Surrogate-model predictions

ML-estimated r2SCAN+rVV10 run on tetragonal Zr3GeO8(101) with a hexagonal WC(11-20) overlayer (remark: this method failed a lab check: work of separation) finished: W_sep = 2.4 J/m^2
ML-estimated r2SCAN+rVV10 run on orthorhombic Ag2SeO4(001) with a cubic Li2S(111) overlayer finished: W_sep = 0.7 J/m^2
ML-estimated r2SCAN+rVV10 run on hexagonal NbN(10-12) with a cubic Nb3Pt(100) overlayer finished: W_sep = 4.2 J/m^2
ML-estimated r2SCAN+rVV10 run on I4/mcm Hf2Si(211) on Fd-3m ScNi2(110) finished: W_sep = 4 J/m^2
ML-estimated r2SCAN+rVV10 run on tetragonal FeGa3(101) with an anti-ThCr2Si2-type La2BiO2(103) overlayer (remark: this method failed a lab check: work of separation) finished: W_sep = 1.4 J/m^2
ML-estimated r2SCAN+rVV10 run on rhombohedral RbErO2(10-14) with a tetragonal Sn(101) overlayer (remark: this method failed a lab check: work of separation) finished: W_sep = 0.7 J/m^2
ML-estimated r2SCAN+rVV10 run on Ir(001) on NbB(111) (CrB structure) (remark: this method has passed no lab check, and failed one on pairs that react) finished: W_sep = 6.1 J/m^2
ML-estimated r2SCAN+rVV10 run on orthorhombic TaNi3(010) with a hexagonal MoP(10-11) overlayer finished: W_sep = 4.7 J/m^2
ML-estimated r2SCAN+rVV10 run on Im-3m Fe(110) on Pnma Ca3SiO(001) (remark: this method failed a lab check: work of separation) finished: W_sep = 1.4 J/m^2
ML-estimated r2SCAN+rVV10 run on orthorhombic AlInN2(100) [wurtzite (11-20)] with a cubic perovskite RbCaF3(100) overlayer finished: W_sep = 1.3 J/m^2
ML-estimated r2SCAN+rVV10 run on Fm-3m Ir(100) on R-3m CsICl2(01-12) (remark: this method failed a lab check: work of separation) finished: W_sep = 1.5 J/m^2
ML-estimated r2SCAN+rVV10 run on rhombohedral La4Ti3O12(01-12) with a cubic TiIr3(111) overlayer (remark: this method failed a lab check: work of separation) finished: W_sep = 1.8 J/m^2
ML-estimated r2SCAN+rVV10 run on hexagonal SrCuAs(11-20) with an orthorhombic ZrGe2(021) overlayer (remark: this method failed a lab check: work of separation) finished: W_sep = 1.2 J/m^2
ML-estimated r2SCAN+rVV10 run on CeO2(111) covered by Rh(001) (remark: this method failed a lab check: a work of adhesion's change between two substrates) finished: W_sep = 1.9 J/m^2
ML-estimated r2SCAN+rVV10 run on cubic Si(110) with an orthorhombic Pd3Te2(010) overlayer (remark: this method failed a lab check: work of separation) finished: W_sep = 2.1 J/m^2
ML-estimated r2SCAN+rVV10 run on tetragonal BaSe3(100) with a trigonal BaMg2P2(0001) overlayer finished: W_sep = 1.1 J/m^2